README: all listed values are machine-learned estimates of what the stated method would give and should not be cited as calculations or measurements. Some random noise has been added.

We report the ML-estimated HSE06 neutral binding energy (referenced to the two isolated neutral defects, positive if pairing is favoured) for a defect pair in bulk hexagonal BN with substitutional Sb on the B site next to an interstitial Cl atom as 3.9 eV.
For the neutral complex binding energy of the Y_Mo substitutional defect with the Pt interstitial as its nearest neighbour in MoS2 (P63/mmc), ML-estimated HSE06 yields about 1.1 eV.
Note on the 1NN complex of substitutional C on the W site with the S_Se substitutional defect in monolayer WSe2: pair binding energy (neutral charge states, negative if unbound) with ML-estimated HSE06 is 0.4 eV.
The short answer is that the ML-estimated HSE06 binding energy for a vacant Te site and an extra O atom between lattice sites on neighbouring sites in CdTe (remark: all defects neutral) is 3.4 eV.
For a pair of adjacent defects in AlN (P63mc) comprising the O_N substitutional defect and Co on the Al sublattice, the neutral binding energy (referenced to the two isolated neutral defects, positive if pairing is favoured) at the ML-estimated HSE06 level of theory is about 1.77 eV.
For the binding energy (cost of moving the two defects far apart, all species neutral) of the first-neighbour pair formed by the S_i defect and Te at a site normally held by O in MgO, ML-estimated HSE06 yields 0.6 eV.
For W substituting for Ga and interstitial Ta on neighbouring sites in Ga2O3, ML-estimated HSE06 gives the binding energy (cost of moving the two defects far apart, all species neutral) as -0.6 eV.
Here the defect binding energy (pair and separate parts all uncharged, positive means bound) for the Ni interstitial and the Sc interstitial on neighbouring sites in fluorite CeO2 is given by ML-estimated HSE06 as 0.6 eV.
We consider monolayer MoSe2 with Mg at a site normally held by Mo sitting right next to an empty Se lattice site, for which the ML-estimated HSE06 binding energy (cost of moving the two defects far apart, all species neutral) is 2.2 eV.
The ML-estimated HSE06 data give the binding energy (energy released when two neutral defects form a neutral pair) for a defect pair in Cu2O with one Mo atom in an interstitial position next to a single W atom replacing Cu as about 3.1 eV.
Within the ML-estimated HSE06 approximation, the pair stabilization energy (energy saved by combining two neutral defects into a neutral complex) for a complex of the Te_S substitutional defect and the Li adatom at nearest-neighbour separation in monolayer WS2 takes the value 0.3 eV.
Checked the ML-estimated HSE06 pair dissociation energy (energy needed to split the neutral pair into isolated neutral defects) for the Te_Se substitutional defect paired with the W monovacancy at nearest-neighbour distance in WSe2 (P63/mmc) and got 0.7 eV.
The value we adopt for the ML-estimated HSE06 neutral-state binding energy of Pt substituting for Al paired with vanadium at an interstitial site at nearest-neighbour distance in wurtzite AlN is about 4.4 eV.
According to ML-estimated HSE06, the pair binding strength (energy by which the neutral pair lies below its separate neutral constituents) for substitutional Si on the Ga site adjacent to Mn occupying one Ga site in GaP (F-43m) equals 0.6 eV.
If you need the neutral-state binding energy for a pair of adjacent defects in zinc-blende CdTe comprising In at a site normally held by Cd and interstitial Na, ML-estimated HSE06 gives 0.01 eV.
We consider a pair of adjacent defects in LaAlO3 comprising an extra Co atom between lattice sites and the Zn_La substitutional defect, for which the ML-estimated HSE06 neutral-state binding energy is 5.3 eV.
